ML estimates for known or invented materials.

When GeHo2Li2Si3Zn4 in No. 38 is calculated with ML-r2SCAN, the bulk modulus is 82 GPa.

We ran ML-r2SCAN+U on Mg6MnO9V2 in No. 12 and found that its formation energy is -2.73 eV/atom.

We ran ML-HSE06 + SOC on the InAs1−xSbx (x = 0.0625)/In0.25Al0.75As0.75Sb0.25 heterojunction, coherently strained to (001)-oriented InP (remark: this method failed a lab check) and found that its hole barrier from the first layer into the second is 0.31 eV.

We ran ML-r2SCAN on a (0001)-oriented Hf9N24Ta7 surface in No. 148 and found that its work function is 5.81 eV.

We ran ML-r2SCAN on Mg2GeN2 in Cmce (remark: without LO-TO splitting) and found that its highest zone-center phonon frequency is 715 cm-1.

When U on S's site in Ca2MgUS6 in P21/c is calculated with ML-DD-RSH-CAM (remark: further charges may be stable), the transition level above valence band (0/-1) is 2.28 eV.

When the (1-21) surface of La8Ge12P3N29 in P-1 (from the bulk band edges) is calculated with ML-r2SCAN, the ionization energy is 5.03 eV.

When CuGaS4Zn2 in No. 121 is calculated with ML-r2SCAN, the mean electron effective mass is 0.204 m_e.

When the neutral point defect Vac_Tl in AgBeCdSe4Tl in No. 17 (Tl-rich) is calculated with ML-r2SCAN, the formation energy is 2.72 eV.

When AuIn5Sc6 in No. 65 is calculated with ML-r2SCAN, the phonon-limited resistivity at 300 K is 40.4 μΩ cm.

When F6NiNp in No. 225 is calculated with ML-r2SCAN+U, the formation energy is -3.30 eV/atom.

We ran ML-r2SCAN on La2MnP3Pt7 in No. 44 and found that its estimated band gap is 0.00 eV.

When bilayer Ag2WSe4 is calculated with ML-r2SCAN+rVV10 (remark: this method failed a lab check), the work of separation is 0.275 J/m².

When InIrLi in No. 189 is calculated with ML-r2SCAN+rVV10, the shear modulus is 42.8 GPa.

We ran ML-r2SCAN on the neutral point defect Vac_Ir in As4Ir in No. 152 (Ir-rich) and found that its formation energy is 3.01 eV.

We ran ML-r2SCANh on AgAsSSi in No. 29 and found that its static dielectric constant is 9.8.

We ran ML-r2SCAN on Cs5Se6V2 in No. 87 and found that its shear modulus is 6.6 GPa.

We ran ML-r2SCAN+rVV10 with HSE06 band edges on Fddd RuGa2(001) on F-43m GaSb(111)B, fit 3 and found that its valence offset (film less substrate) is 0.22 eV.

When Ga6NiRh5 in No. 12 is calculated with ML-PBEsol, the phonon-limited resistivity at 300 K is 13.5 μΩ cm.

We ran ML-r2SCAN+rVV10 on a-La0.71P0.15Ti0.14O1.72 (remark: a learned potential made the glass) and found that its Young's modulus is 77 GPa.

When Co3Al deposited on a-SiO2 is calculated with ML-r2SCAN (remark: a learned potential made the glass), the unrelaxed work of separation is 0.89 J/m².

We ran ML-RPBE on a (110)-oriented Bi3O6Sc surface in No. 36 and found that its adsorption energy of CH3 by RPBE is 1.27 eV.

We ran an ML model of a dielectric-dependent hybrid + SOC on BaHf0.25Ti0.75O3/Sr0.5Pb0.5ZrO3 on PbZr0.5Ti0.5O3(001) (remark: this method failed a lab check) and found that its hole barrier from the first layer into the second is -0.86 eV.

We ran ML-r2SCAN+rVV10 with HSE06 band edges on a LiCoO2(10-14)/cubic HfO2(110) heterostructure, lattice match 2 and found that its valence offset (film less substrate) is 0.43 eV.

We ran ML-r2SCAN+D3 on amorphous Ge27Se73 (remark: a learned potential made the glass) and found that its formation energy is -0.14 eV/atom.

We ran ML-r2SCAN on GeMnNi6 in No. 123 and found that its plasma frequency is 4.56 eV.

We ran ML-r2SCAN+rVV10 on a (0001)-oriented Ge4Sr surface in No. 164 and found that its work function is 4.45 eV.

When N on S's site in CsTmS2 in R-3m is calculated with ML-r2SCAN+rVV10 with HSE06 band edges (remark: further charges may be stable; 4f levels left out), the transition level above valence band (0/-1) is 0.91 eV.

We ran ML-r2SCAN+rVV10 with HSE06 band edges on the 1T-TaS2/1L MoSe2 contact (remark: this method failed a lab check) and found that its electron barrier is 1.27 eV.

We ran ML-r2SCAN on RhTe on CdTe(001) and found that its interface energy is 0.48 J/m².

We ran ML-r2SCAN+U on NiS4W in No. 84 and found that its hole mass is 1.75 m_e.

We ran ML-r2SCAN+rVV10 on a-Si0.55B0.39O0.06 (2.314 g/cm3) (remark: a learned potential made the glass) and found that its formation energy is 0.07 eV/atom.